Output of a DFT surrogate:

crystal, space group, method, hole density of states mass [m_e]
Sr2ScNb2RhO10, No. 1, ML-r2SCAN, 6.9